At the ML-RPBE level, the (31-2) surface of Sr6ZnN [C2/m] shows an adsorption energy of H by RPBE of -0.66 eV.
At the ML-r²SCAN level, the (001) surface plane of SrPdGa [No. 62] shows an adsorption energy of CO by r2SCAN of -1.08 eV.
At the ML-r²SCAN level, the (221) surface plane of ScNbOs2 [No. 123] shows an adsorption energy of CO by r2SCAN of -2.88 eV.
At the ML-RPBE level, the (010) surface of Ag2HgSiTe3Se [Cm] shows an adsorption energy of H by RPBE of 0.71 eV.